Machine-learning estimates.

Calculations on HgCdTe$_2$ (100) [P-4m2] [zincblende (110)] on BeTe (110) [F-43m] with ML-r²SCAN+rVV10 (remark: this method failed a lab check) yield a work of separation of 0.23 J/m².

With ML-r²SCAN+rVV10, we obtain for GaAs (110) [F-43m] on Si (110) [Fd-3m], fit 4 (remark: this method failed a lab check) a work of separation of 2.45 J/m².